Approximate values: calculated results with some random noise added.

Result for LaCu2 on 6H-SiC(000-1) (remark: this method failed its lab check), approximate r2SCAN with HSE06 band edges level, p-type Schottky barrier: about 1.30 eV.
Here the p-type Schottky barrier for Pd3Sn on AlP(001) (remark: this method failed its lab check) is given by approximate r2SCAN with HSE06 band edges as 1.85 eV.
Entry for a defect pair of a N atom occupying an O lattice site and a missing O atom in rhombohedral lanthanum aluminate (R-3c): approximate PBE0 (1−/0) acceptor level above the valence band = about 4.16 eV.
At the approximate HSE06 level, the binding energy E_b (> 0 is attractive) for Fermi level at the conduction band minimum for a defect pair of a Ga atom occupying a Hf lattice site and interstitial H in HZO (Pc, an ordered alloy) (remark: some electrons of Ga_Hf(-3) may be the host's own; the host may rearrange around Ga_Hf(-3)) is about -0.5 eV.
Applied to tantalum nitride (10-10) (P-62m)/InGa3N4(010) (Cm) [wurtzite (11-20)] (remark: this method failed a lab check: a barrier's change between two metals on one substrate), approximate r2SCAN+rVV10 with HSE06 band edges gives the p-type Schottky barrier as about 2.17 eV.
Approximate r2SCAN predicts the (1−/0) acceptor level above the valence band for a defect pair of a B atom occupying a Ga lattice site and a Fe atom occupying a Ga lattice site in α-gallium nitride to be about 2.95 eV.
Here the VBO (film − the substrate) for a film of MgTe2O5(001) (Pbcn) on zirconia(001) (P42/nmc) is given by approximate r2SCAN+rVV10 with HSE06 band edges as 2.2 eV.
With the approximate PBE0 functional, the metastable (0/1+) donor level above the valence band for La on Hf's site next to La on Hf's site in HfZrO4 (Pc, an ordered alloy) (remark: the host may rearrange around La_Hf–La_Hf(0); La_Hf–La_Hf can rearrange into a lower defect) works out to 0.9 eV.
The approximate r2SCAN (VASP, relaxed, spin orbit: False) functional places the E_seg (bulk → site) for the In impurity occupying Si site 3 in atomic plane 3 of an amorphous Ni0.50(Si,Ge)0.50 contact to Si0.5Ge0.5 (sample 3, neighbouring atoms: 1 Ni, 1 Ge and 3 Si) at -1.03 eV.
Modelling Sn in place of Ge or Si at the interface of Si0.75Ge0.25 on Si(001) (1.69×10¹⁴ per cm²) (remark: the alloy is an ordered stand-in) with approximate r2SCAN, one finds that the energy of segregation from the silicon interior to the interface is 0.0 eV.
For the impurity segregation energy (interface minus bulk In0.5Al0.5As) for Al- or In-site Sn at the In0.5Al0.5As-on-InP(001) interface (0.72×10¹⁴ per cm²), the approximate r2SCAN value is 0.05 eV.
Within the approximate HSE06 approximation, the metastable (0/1+) donor level below the conduction band for a defect pair of a Li atom occupying a Zn lattice site and a N atom occupying an O lattice site in B4 zinc oxide takes the value about 1.27 eV.
Applied to Cd in place of Al, Ga or In at the interface of In0.5Al0.5P on In0.5Ga0.5P(001) (1.55×10¹⁴ per cm²), approximate HSE06 gives the energy change on moving the impurity from the main interface site to the Ga site in the second atomic layer of In0.5Ga0.5P as 0.00 eV.
For the gallium nitride–In0.1875Al0.625Ga0.1875N heterointerface grown on GaN(0001) (remark: this method failed a lab check: barrier for holes), we find the approximate HSE06 with spin–orbit coupling VBO (first layer − the second layer) to be about 0.2 eV.
When a defect pair of a C atom occupying an O lattice site and an Y atom occupying a Hf lattice site in monoclinic hafnium oxide (P21/c) is treated with approximate r2SCAN, the (2+/3+) triple donor level above the valence band is 1.8 eV.
